Calculated results with some random noise added

Crystal & Symmetry & Case & Theory & Remark & Result \\
\hline
monoclinic Ga2O3 & - & nearest-neighbor pair of a Si atom occupying a Ga site and Hf on the Ga site & approximate HSE06 & - & binding energy with pair and constituents neutral 0.19 eV \\
Si & Fd-3m & Bi migration by the vacancy mechanism, diamond-cubic, on Si's site, paired with a vacancy of Si, charge -1, unpaired electrons: 2 & approximate r2SCAN & If the spin changes on the way, to 0 unpaired electrons, the barrier in r2SCAN could be as low as 1.65 eV; If the spin changes on the way, to 0 unpaired electrons, the barrier in HSE06 could be as low as 1.52 eV & hopping barrier for long-range diffusion (in all three dimensions) 2.33 eV \\
polar orthorhombic HfO2 & - & Zr on Hf's site next to a vacancy of Hf & approximate HSE06 & Zr_Hf–v_Hf(0) has rearranged away from the named sites; the host may rearrange around Zr_Hf–v_Hf(0); Zr_Hf–v_Hf can rearrange into a lower defect; v_Hf(0) can rearrange into a lower defect; the host may rearrange around v_Hf(0); v_Hf can rearrange into a lower defect & pair binding energy at total charge 0 0.37 eV \\
α-Al2O3 & - & nearest-neighbour pair of the Al vacancy and the O vacancy & approximate HSE06 & the host may rearrange around v_Al–v_O(-3); v_Al can rearrange into a lower defect & pair binding energy at total charge -3 0.13 eV \\